Estimated by a model fitted to DFT

We ran ML-predicted HSE06 on the nearest-neighbour pair of one Co atom in an interstitial position and C occupying one O site in ferroelectric orthorhombic HfO2 and found that its binding energy (positive if they attract) (C_O(+4) + Co_i(+1) → C_O–Co_i(+5)) is 0.12 eV.
We ran ML-predicted HSE06 on a complex of the Y-on-Ga substitution and one Nb atom in place of a host Ga atom at nearest-neighbour separation in wurtzite GaN (space group P63mc) and found that its binding energy for Nb_Ga(+1) + Y_Ga(0) → Nb_Ga–Y_Ga(+1) is 0.23 eV.